Surrogate-model predictions for real and hypothetical materials (not first-principles results).

Formula & Symmetry & System & Functional & Remark & Result \\
\hline
junction between Si and SiGe (65.625% Ge), pseudomorphic on Si$_{0.75}$Ge$_{0.25}$(110) & - & - & ML-HSE06 with spin–orbit coupling & this method failed a lab check & valence band lineup (Si measured from Si$_{0.34375}$Ge$_{0.65625}$) -0.59 eV \\
amorphous Te-Si-Sb (27 at.% Si and 12 at.% Sb, balance Te) & - & - & ML-HSE & a learned potential made the glass & predicted electronic gap not counting tail states 1.70 eV \\
Ti (11$\bar{2}$0)/1L-GaTe & - & - & ML-r2SCAN+rVV10 & - & energy per unit area to separate the interface into unrelaxed slabs 4.62 J/m² \\
Cs$_{2}$LiVF$_{6}$ & C2/m, monoclinic & - & ML-r2SCAN+U & - & predicted band-gap energy 1.87 eV \\
samarium pyrosilicate & P1, triclinic & - & ML-r2SCAN and HSE06 & - & low-frequency dielectric constant 11.4 \\
BeTaO$_{2}$N & Cc, monoclinic & at 300 K & ML-r²SCAN & - & isotopically pure lattice thermal conductivity 12.6 W/(m·K) \\
SrTi$_{5}$Ge$_{2}$TeO$_{17}$ & Pc, monoclinic & - & ML-HSE & - & high-frequency relative permittivity 4.63 \\
Fm-3m YSe(100) on Cmc21 BaMgF4(010) & - & - & ML-r2SCAN+rVV10 with HSE06 band edges & this method failed a lab check & n-SBH 1.14 eV \\
amorphous As22Te50Se28 & - & - & ML-r2SCAN+rVV10 & a learned potential made the glass & formation energy 0.07 eV per atom \\
CrMnCAs & P$\bar{3}$m1, trigonal & - & ML-r²SCAN & - & E$_{form}$ -0.11 eV per atom \\
amorphous HfZrYSiON (16.9 at.% Hf, 11.4 at.% Zr, 8.7 at.% Y, 2.4 at.% Si, 33.4 at.% O and 27.3 at.% N) & - & - & ML-r²SCAN & a learned potential made the glass & ε$_{s}$ 23.7 \\
Sc$_{4}$In$_{2}$O$_{9}$ & P$\bar{3}$c1, trigonal & niobium-for-indium substitution, in the growth that favours it most & ML-r2SCAN with HSE06 band edges & further charges may be stable & E$_{form}$ (E$_{F}$ at midgap) -0.56 eV \\
Cd$_{4}$Se$_{3}$S & I$\bar{4}$2m, tetragonal & - & ML-r2SCAN+rVV10 & - & incompressibility 56 GPa \\
PoSe & P1, triclinic & vacancy on the polonium sublattice, in the growth that favours it most & ML-r2SCAN+rVV10 with HSE06 band edges & further charges may be stable & E$_{form}$ (E$_{F}$ at midgap) 0.76 eV \\
tetragonal LaOBr (001)/enargite Cu$_{3}$AsS$_{4}$ (010) heterostructure, coincidence cell 2 & - & - & ML-r2SCAN+rVV10 with HSE06 band edges & - & valence band lineup (LaOBr measured from Cu$_{3}$AsS$_{4}$) -2.04 eV \\
Sr$_{2}$FeBr$_{3}$F$_{3}$ & P2$_{1}$/c, monoclinic & - & ML-r2SCAN+U+rVV10 & - & hole effective mass m$_{h}$* 23.5 m₀ \\
Ti$_{4}$Ni$_{2}$Te$_{3}$C$_{3}$ & P6$_{3}$/mmc, hexagonal & - & ML-r2SCAN+rVV10 & - & incompressibility 139 GPa \\
Fe$_{4}$Si$_{2}$Ni$_{13}$ & Pcca, orthorhombic & (210)-oriented surface & ML-r²SCAN & - & γ$_{surf}$ 2.28 J/m² \\
trisodium orthovanadate & Pnma, orthorhombic & - & ML-r²SCAN & - & high-frequency relative permittivity 2.63 \\
Ti$_{2}$TaS$_{6}$ & C2/m, monoclinic & - & ML-r2SCAN+rVV10 & - & incompressibility 41.3 GPa \\
Be$_{17}$Cl$_{32}$ & R$\bar{3}$m, rhombohedral & - & ML-HSE & - & predicted band-gap energy 6.27 eV \\
PbTe2 & Pa-3 & - & ML-HSE06 with spin-orbit coupling & - & predicted band-gap energy 0.50 eV \\
Ca3Be2CrSi7 & C2/m & - & ML-r²SCAN & - & free-carrier plasma frequency 2.31 eV \\
Sr$_{3}$La$_{3}$Zn$_{5}$Pd & Cmcm, orthorhombic & - & ML-r²SCAN & - & E$_{form}$ -0.32 eV per atom \\
Ba$_{3}$Li$_{2}$S$_{6}$F$_{32}$ & P$\bar{1}$, triclinic & vacancy on the fluorine sublattice, in the growth that favours it most & ML-r2SCAN+rVV10 with HSE06 band edges & further charges may be stable & E$_{form}$ (E$_{F}$ at midgap) 1.17 eV \\
CsTlMgSnO$_{4}$ & R3, rhombohedral & - & ML-r²SCAN & - & predicted band-gap energy 3.41 eV \\
Ba$_{2}$Co$_{2}$Ge$_{2}$C & P4mm, tetragonal & - & ML-r²SCAN & - & shear modulus of elasticity 28.7 GPa \\
P63/mmc C(0001) on F-43m ZnTe(110) & - & - & ML-r2SCAN+rVV10 & this method failed a lab check & W$_{sep}$ 0.21 J/m² \\
La$_{9}$Sc$_{7}$O$_{24}$ & P$\bar{1}$, triclinic & (001)-oriented surface & ML-r²SCAN & - & IP 5.21 eV \\
magnesium diazide & P2$_{1}$/c, monoclinic & - & ML-r2SCAN and r2SCAN+rVV10 & - & high-frequency relative permittivity 2.81 \\
amorphous Ge35Sb16As15Te34 & - & - & ML-r2SCAN with HSE06's shift & a learned potential made the glass; this method failed a lab check & predicted Tauc band gap 0.37 eV \\
copper & - & W in dilute solid solution & ML-r²SCAN & - & solution energy referenced to the solute's elemental chemical potential 2.58 eV \\